Surrogate-model predictions

Crystal  Functional  Remark  Work of separation [J/m²]
LaSb(100) grown on Ta₃Al₂C(100)  ML-r2SCAN+rVV10  -  2.06
TiGa₃(112) grown on LaFeO₃(100)  ML-r2SCAN+rVV10  this method failed a lab check: work of separation  1.51
Pm-3m SmRh(110) on Pnma Bi2S3(100)  ML-r2SCAN+rVV10  this method failed a lab check: work of separation  1.85
Er(101̄0) grown on Tm₂O₂S(011̄1)  ML-r2SCAN+rVV10  this method failed a lab check: work of separation  2.3
CoPt(100) grown on LaGa₂(101̄1)  ML-r2SCAN+rVV10  -  3.42
I4/mmm In(101) on C2/m TaSb2(20-1)  ML-r2SCAN+rVV10  -  1.21
P4mm PbTiO3(100) on I-42d ZnSnAs2(110)  ML-r2SCAN+rVV10  -  0.72
V(110) grown on AlB2-type YSi₂(101̄0)  ML-r2SCAN+rVV10  -  3.9